Predictions of a model fitted to DFT (not simulated directly).

compound & space group & method & remark & result \\
\hline
TaS$_3$ & P2$_1$/m & ML-optB86b-vdW & - & DOS(E$_F$) 0.20 per eV per atom \\
Fe$_3$MnF$_{12}$ & C2/c & ML-r2SCAN+U shifted to the HSE06 gap & - & optical constant n at 589 nm 1.6 \\
C$_3$H$_9$SSi & Fdd2 & ML-r2SCAN+rVV10 shifted to the HSE06 gap & - & absorption coefficient at 589 nm from direct transitions 0 per μm \\
non-crystalline As-Te-In (37 at.% Te and 21 at.% In, balance As) & - & ML-r2SCAN+rVV10 & a learned potential made the glass & bond length (mean) 2.72 Å \\
LaNb2SnGe & P4/nmm & ML-DFT (r2SCAN) & - & stiffness coefficient c$_{66}$ 79 GPa \\
Ge$_6$NiSr & Pm$\bar{3}$ & ML-DFT (r2SCAN) & - & imaginary part of the dielectric constant at a wavelength of 633 nm 32 \\
hexagonal CsS₄TlY₂ & P6̄m2 & ML-r2SCAN shifted to the HSE06 gap with spin–orbit coupling & - & ordinary refractive index at 589 nm 2.5 \\
Y$_6$SbAs$_2$Se$_3$ & C2/m & ML-r2SCAN+rVV10 & - & ρλ 23 ×10⁻¹⁶ Ω m² \\
AuRb$_3$Se$_2$ & R$\bar{3}$c & ML-hybrid DFT (HSE06) & - & sub-gap reflectivity R 0.09 \\
LaInS$_6$ & Pm & ML-r2SCAN+rVV10 and r2SCAN & - & maximum energy harvesting figure of merit 1.4 GPa \\
Mg2Sn2Sb3P & C2 & ML-r2SCAN+rVV10 & - & volume per atom 31 A^3/atom \\
Zn5OS4 & I-4 & ML-r2SCANh, of the electrons alone, at long wavelengths & - & refractive index (RI) 2.2 \\